formula & symmetry & case & theory & remark & result \\
\hline
amorphous Si81Co12Mg7 oxide & - & - & ML-r2SCAN meta-GGA & a learned potential made the glass & static dielectric constant 4.64 \\
amorphous Fe47Si13P31O9 (density 2.915 g/cm³) & - & - & ML-r2SCAN+rVV10 & a learned potential made the glass & formation energy -0.17 eV/atom \\
Ti2AlN(0001) on a CuGaS2(110) substrate & - & - & ML-r2SCAN+rVV10 & this method failed a lab check & work of separation 3.14 J/m² \\
TaSe2/GaS monolayer junction & - & - & ML-r2SCAN+rVV10 with HSE06 band edges & this method failed a lab check & electron barrier 1.95 eV \\
Ti3Pt4Sb4 & I-42m & - & ML-r2SCAN meta-GGA & without LO-TO splitting & highest zone-center phonon 271 cm⁻¹ \\
hexagonal CdS(0001)B/BaS(100) stack & - & - & ML-r2SCAN+rVV10 with HSE06 band edges & - & valence offset (film less substrate) 0.10 eV \\
AlxGa1−xN (x = 0.1875)/In0.1875Al0.5Ga0.3125N, pseudomorphic on GaN(10−10) & - & - & ML-HSE06 with spin–orbit coupling & this method failed a lab check & electron barrier from the first layer into the second -0.18 eV \\
Co7Ge(111) surface & Pm-3 & - & ML-r2SCAN meta-GGA & - & surface energy 2.05 J/m² \\
Ba2AgAl4Ge3 & P-4m2 & - & ML-r2SCAN meta-GGA & - & predicted band gap 0.00 eV \\
Cu2ZnSiS4 & P21/m & - & ML-r2SCAN+rVV10 & - & shear modulus 32.7 GPa \\
Ti2Ga3 on Ge(001) & - & - & ML-r2SCAN meta-GGA & - & interface energy 0.83 J/m² \\
C11H18N4O5SZn & P-1 & neutral Zn vacancy, Zn-rich & ML-r2SCAN meta-GGA & - & formation energy 4.43 eV \\
FrKInNi2I6Cl3 & P-1 & - & ML-r2SCAN+U+rVV10 & - & hole mass 1.72 m_e \\
ZnNi3Pt18Au2 & Pcca & - & ML-r2SCAN meta-GGA & - & phonon-limited resistivity at 300 K 22.3 μΩ cm \\
AgAlO2 & P2/m & Al migration by the vacancy mechanism, charge: 2, path: the easiest & ML-HSE06 on a learned potential's paths & - & migration barrier 1.99 eV \\
CaLa2Ni9 & I4/mmm & - & ML-r2SCAN+rVV10 & - & formation energy -0.18 eV per atom \\